These calculated values have been blurred a little, so none is exact

1. polar orthorhombic HfO2, Si in place of one Hf atom beside C in place of one O atom: approximate HSE06 (remark: the host may rearrange around C_O–Si_Hf(+6); C_O–Si_Hf(+6) may not be converged; the host may rearrange around C_O(+6); C_O(+6) may not be converged) pair binding energy (C_O(+6) + Si_Hf(0) → C_O–Si_Hf(+6)) 2.66 eV